Surrogate-model predictions

## cubic ZrMo2(100) on top of tetragonal AcOCl(001)
ML-estimated r²SCAN+rVV10 results
remark: this method failed a lab check: work of separation
work of separation per unit area: 0.8 J/m2